Machine-learning estimates for known or invented materials.

ML-HSE predicts that FeRbC5O4 (C2/m) has a predicted Eg of 2.23 eV.
ML-HSE06+D3 predicts that ZrPo2Br2 (C2/m) has a predicted Eg of 0.80 eV.
ML-HSE predicts that BaNi7Zn56O64 (Cm, monoclinic) has a predicted Eg of 2.07 eV.
ML-HSE predicts that CaLaCuTeSe2 (Cmcm, orthorhombic) has a predicted Eg of 1.59 eV.
ML-HSE gives SrCaSiO4 (P3m1, trigonal) a predicted Eg of 5.81 eV.
ML-HSE06 with spin-orbit coupling gives Zr3TlPb6O9 (Pbam, orthorhombic) a predicted Eg of 0.00 eV.
ML-HSE gives Hf2TiO3 (P-62m, hexagonal) a predicted Eg of 0.00 eV.
ML-HSE predicts that K3Zr(SO4)3F (R3, rhombohedral) has a predicted Eg of 6.07 eV.
ML-HSE predicts that MnF4 (C2/m, monoclinic) has a predicted Eg of 4.07 eV.
ML-HSE predicts that ordered Ba0.5Ca5.5Ge2Se5 (P2_1/m, monoclinic) has a predicted Eg of 0.99 eV.
ML-HSE predicts that Hf2ThSi3Te2Se (R3m, rhombohedral) has a predicted Eg of 0.00 eV.
ML-DD-r2SCANH with spin-orbit coupling gives LaMgGaTe4 (I-4, tetragonal) a predicted Eg of 1.48 eV.
ML-HSE gives NaLiRuF6 (P312, trigonal) a predicted Eg of 2.46 eV.
ML-HSE predicts that Na3Ca(CO3)(PO4) (P21/m) has a predicted Eg of 6.30 eV.
ML-HSEsol gives Na4Mg2Cu4SiTe7 (C222_1, orthorhombic) a predicted Eg of 1.40 eV.
ML-HSE gives TlSi2Pd6Rh (F-43m, cubic) a predicted Eg of 0.00 eV.